Neural-network predictions for possibly hypothetical materials:

amorphous Al0.7Mg0.3O1.35 on 4H-SiC was studied in ML-r2SCAN with hybrid band edges (remark: a learned potential made the glass; this method failed a lab check), where its ΔEc (insulator relative to the semiconductor) equals 0.78 eV.
Within ML-r2SCAN, without spin-orbit coupling, over all directions, Ag₃KS₂ (Fd3̄m) is found to have a me* of 0.35 m0.
Within ML-r²SCAN, Zn₆LaAsN (Cm) is found to have an unscreened plasma frequency of 3.67 eV.
a WGe₂/Si(001) Schottky junction, with Se segregated at the interface was studied in ML-r2SCAN with HSE06 band edges (remark: this method failed a lab check), where its n-SBH equals 0.39 eV.